amorphous 56TeO₂·27TiO₂·17PbO; ML-DFT (r2SCAN) (remark: a learned potential made the glass); static dielectric constant 24
amorphous 58.7La₂O₃·41.3ZrO₂; ML-DFT (r2SCAN) (remark: a learned potential made the glass); static dielectric constant 26
amorphous Al56Y44 oxynitride with 51% N; ML-DFT (r2SCAN) (remark: a learned potential made the glass); static dielectric constant 15
amorphous Si80H20 at 2.107 g/cm³; ML-DFT (r2SCAN) (remark: a learned potential made the glass); static dielectric constant 14